Estimated by a model fitted to DFT

Crystal  Functional  Remark  Result
Pnma BiF3(010) on P42/mnm ZnF2(110)  surrogate r2SCAN+rVV10  -  interface separation energy 0.71 J m-2
film of Y<sub>5</sub>Ge<sub>3</sub>(0001) (P6<sub>3</sub>/mcm) on LiGa(111) (Fd-3m)  surrogate r2SCAN+rVV10  -  interface separation energy 1.66 J m-2
CuPd(110)/N-terminated Ti<sub>3</sub>AlN(111) interface  surrogate r2SCAN+rVV10  this method has passed no lab check, and failed one on pairs that react  work of interfacial separation per unit area 3.13 J m-2
Pb(001) on Ru-ended RuSi(111) (caesium chloride structure)  surrogate r2SCAN+rVV10  this method has passed no lab check, and failed one on pairs that react  work of interfacial separation per unit area 2.01 J m-2
R-3m CuInO2(01-12) on Pnnm OsP2(001)  surrogate r2SCAN+rVV10  -  interface separation energy 1.74 J m-2
film of ZnSe(111)B (F-43m) on SrF<sub>2</sub>(111) (Fm-3m)  surrogate r2SCAN+rVV10  -  interface separation energy 0.57 J m-2
film of TaSi<sub>2</sub>(0001) (P6<sub>4</sub>22) on V(111) (Im-3m)  surrogate r2SCAN+rVV10  -  interface separation energy 4.8 J m-2
film of Th(111) (Fm-3m) on SnO<sub>2</sub>(100) (P4<sub>2</sub>/mnm)  surrogate r2SCAN+rVV10  this method failed a lab check: work of separation  interface separation energy 5 J m-2
film of Rh(100) (Fm-3m) on TlErS<sub>2</sub>(0001) (R-3m)  surrogate r2SCAN+rVV10  this method failed a lab check: work of separation  interface separation energy 1.19 J m-2
Fm-3m TaC(100) on R-3c CaCO3(21-34)  surrogate r2SCAN+rVV10  this method failed a lab check: work of separation  interface separation energy 0.93 J m-2
Pm-3m LiTl(110) on P63/mmc MoSe2(0001)  surrogate r2SCAN+rVV10  this method failed a lab check: work of separation  interface separation energy 0.56 J m-2
film of PbS(100) (Fm-3m) on MgGeP<sub>2</sub>(001) (I-42d)  surrogate r2SCAN+rVV10  -  interface separation energy 0.76 J m-2
film of Hf<sub>2</sub>Si(101) (I4/mcm) on BaAgSb(0001) (P6<sub>3</sub>/mmc)  surrogate r2SCAN+rVV10  this method failed a lab check: work of separation  interface separation energy 0.99 J m-2
film of RuAl(110) (Pm-3m) on CsF(100) (Fm-3m)  surrogate r2SCAN+rVV10  this method failed a lab check: work of separation  interface separation energy 0.48 J m-2
film of Mn<sub>3</sub>Ga(001) (I4/mmm) on Pb(110) (Fm-3m)  surrogate r2SCAN+rVV10  -  interface separation energy 1.8 J m-2
film of Si<sub>2</sub>N<sub>2</sub>O(010) (Cmc2<sub>1</sub>) on BN(0001) (P6<sub>3</sub>/mmc)  surrogate r2SCAN+rVV10  -  interface separation energy 0.37 J m-2
film of AlAs(111)B (F-43m) on SrF<sub>2</sub>(111) (Fm-3m)  surrogate r2SCAN+rVV10  -  interface separation energy 0.64 J m-2
Re(0001) on YB2(10−11) (aluminium diboride structure)  surrogate r2SCAN+rVV10  this method has passed no lab check, and failed one on pairs that react  work of interfacial separation per unit area 3.91 J m-2
film of Sm<sub>2</sub>O<sub>2</sub>S(0001) (P-3m1) on Sr<sub>2</sub>PdO<sub>3</sub>(001) (Immm)  surrogate r2SCAN+rVV10  -  interface separation energy 1.1 J m-2
Cs2P3 (001)/Tl2PtCl6 (100)  surrogate r2SCAN+rVV10  -  interface separation energy 0.92 J m-2
film of Pd<sub>2</sub>Ge(11-21) (P-62m) on SnWO<sub>4</sub>(010) (Pnna)  surrogate r2SCAN+rVV10  this method failed a lab check: work of separation  interface separation energy 0.97 J m-2
film of BaNb<sub>7</sub>O<sub>9</sub>(001) (P4/mmm) on NdSe(100) (Fm-3m)  surrogate r2SCAN+rVV10  -  interface separation energy 2 J m-2
film of MoGe<sub>2</sub>(001) (Pnma) on YGe<sub>3</sub>(001) (Cmcm)  surrogate r2SCAN+rVV10  -  interface separation energy 2.37 J m-2
Pd(001)/Mo<sub>5</sub>Si<sub>3</sub>(101) interface  surrogate r2SCAN+rVV10  this method has passed no lab check, and failed one on pairs that react  work of interfacial separation per unit area 4.3 J m-2